Surrogate-model predictions

Compound & Functional & Remark & W_sep [J/m²] \\
\hline
Pd(001) on Sc2Si2O7(110) (thortveitite structure) & ML-estimated r²SCAN+rVV10 & this method failed a lab check: a work of adhesion's change between two substrates & 0.98 \\